1. Ta10V2Ga5W3 [R-3m]: ML-r2SCAN meta-GGA intraband plasma frequency 2.5 eV
2. Y2CoTl4B4 [Fmmm, #69]: ML-r2SCAN meta-GGA intraband plasma frequency 3.4 eV
3. Y3Zn4Sn2 [C2/m, #12]: ML-r2SCAN meta-GGA intraband plasma frequency 3.3 eV
4. Ni2FeTe2 [P6_3mc, #186]: ML-r²SCAN+rVV10 intraband plasma frequency 2.8 eV
5. Ni2IrTe6 [C2/m, #12]: ML-r²SCAN+rVV10 intraband plasma frequency 3.3 eV
6. Fe13W2 [P-1, #2]: ML-r2SCAN meta-GGA intraband plasma frequency 3.3 eV
7. Y4Fe2InSn4 [P21/m]: ML-r2SCAN meta-GGA intraband plasma frequency 1.8 eV
8. Nb3O4 [R-3m, #166]: ML-r²SCAN+rVV10 intraband plasma frequency 2.9 eV
9. La5Sc5Cr2Ni2Ir2 [I4/mcm, #140]: ML-r2SCAN meta-GGA intraband plasma frequency 1.9 eV
10. Ti4Ir7Ca6 [Im-3m, #229]: ML-r2SCAN meta-GGA intraband plasma frequency 2.6 eV
11. Cr2GaCuGeTe6 [I-42d, #122]: ML-r2SCAN meta-GGA intraband plasma energy at the r2SCAN level 0.9 eV
12. Ba2Ni2Si [Pnma, #62]: ML-r2SCAN meta-GGA intraband plasma frequency 2.1 eV
13. Mn2VSb6 [P-31m, #162]: ML-r2SCAN meta-GGA intraband plasma frequency 2.3 eV
14. Ta6MnAl2Au3 [Pmmm, #47]: ML-r2SCAN meta-GGA intraband plasma frequency 3.5 eV
15. Zr4TeC2Bi [P-6m2, #187]: ML-r2SCAN meta-GGA intraband plasma frequency 4.0 eV
16. ScZrAsSi [P4/mmm, #123]: ML-r2SCAN meta-GGA intraband plasma frequency 3.4 eV
17. TaMoRhAu [Cmcm, #63]: ML-r2SCAN meta-GGA intraband plasma frequency 4.2 eV
18. Ca2Pd7Al [P4/mmm]: ML-r2SCAN meta-GGA intraband plasma frequency 4.0 eV
19. SrPd4Au8 [I4/mmm, #139]: ML-r2SCAN meta-GGA intraband plasma frequency 4.7 eV
20. Ba4LaZn3Co6Si9 [P31m]: ML-r2SCAN meta-GGA intraband plasma frequency 2.5 eV
21. Pu2Mg5TaInW2 [I4mm, #107]: ML-r2SCAN meta-GGA intraband plasma frequency 2.2 eV
22. Pt2RhSe6 [C2/m, #12]: ML-r²SCAN+rVV10 intraband plasma frequency 2.3 eV
23. SrCa2Ag [Pnma, #62]: ML-r2SCAN meta-GGA intraband plasma frequency 2.4 eV
24. BaNiRhGe2 [I-4m2, #119]: ML-r2SCAN meta-GGA intraband plasma frequency 3.9 eV
25. Ta6VAgSe8S2 [Cmm2]: ML-r2SCAN meta-GGA intraband plasma frequency 1.3 eV
26. CuCr4SnSe8 [F-43m]: ML-r2SCAN meta-GGA intraband plasma frequency 1.7 eV
27. SrAg11Zn [C2/m]: ML-r2SCAN meta-GGA intraband plasma frequency 5.7 eV
28. Y2Co6B [R3m, #160]: ML-r2SCAN meta-GGA intraband plasma frequency 2.3 eV
29. La14Sc19Ge16C7 [I4/mmm]: ML-r2SCAN meta-GGA intraband plasma frequency 1.4 eV
30. Ho3Mn3Ga2Pt [P-62m]: ML-r2SCAN meta-GGA intraband plasma frequency 2.0 eV
31. Sr2Ir4CoGe3 [Amm2]: ML-r2SCAN meta-GGA intraband plasma frequency 2.2 eV
32. Al8CoIr5Pd2Au3 [P4mm]: ML-r2SCAN meta-GGA intraband plasma frequency 4.4 eV